Estimated by a model fitted to DFT

| compound | theory | remark | work of separation [J/m²] |
|---|---|---|---|
| P63/mmc Sr(10-11) on P6/mmm TiB2(0001) | estimated r²SCAN+rVV10 | - | 2.8 |
| Pm-3m NbRh3(111) on R-3m Ti5Al2C3(0001) | estimated r²SCAN+rVV10 | - | 5.2 |
| Pm-3m LaPd3(111) on P21/m ZrTe3(001) | estimated r²SCAN+rVV10 | - | 1.3 |
| Ag(001)–Bi2O3(−101) (bismite type) interface | estimated r²SCAN+rVV10 | this method failed a lab check: a work of adhesion's change between two substrates | 0.8 |
| tetragonal Mo2N(101)/monoclinic Ga4GeO8(001) | estimated r²SCAN+rVV10 | this method failed a lab check: work of separation | 2.9 |
| Cmcm ZrGe2(001) on Fm-3m Al(111) | estimated r²SCAN+rVV10 | - | 1.8 |
| HfO2(110) (Pca2_1)/cubic BaTe(100) | estimated r²SCAN+rVV10 | - | 1.2 |
| Cd(0001) on TiSi2(111) (C49 structure) | estimated r²SCAN+rVV10 | this method has passed no lab check, and failed one on pairs that react | 1.2 |